Estimates, from a fitted model

ML-estimated Debye characteristic temperature [K]:
Rh2Se: 294
CaCu2As1.9Sb0.1: 262
NbOS: 348
aluminium monoxide: 656
Ca0.95Ba0.05Co1.86As2: 272
BaAs3Os4: 254
Zn0.91Mn0.09Te: 212
Mo5P1.9B1.1: 497
NdCu3Ge: 309
Lu2Co: 168
NbHfFeZrV: 261
Sc5Ge2Al: 434
Te2Pt0.4Au0.6: 185
FeSi3 [Pm-3m]: 616
CaCr2Sb2: 229
Mg0.17Sn0.83: 193
BaNiFeGe2: 270
LaSnGa: 313
In4LaPdSi2: 245
SrErSn2: 216
AgBi: 120
PrSb2Au: 210
K2Y3As3: 242
TaSe1.74Te0.26: 186
Sn2Co3: 353
GaOs4Ge12: 355
In1.81Zn0.19O3: 417
FeIn2: 261
YB2Pt2N: 352
Al0.8585Sn0.1515Co0.495Ni0.495 [Pm-3m]: 466
FeIr2B2: 308
Cr6W6N [Fd-3m]: 375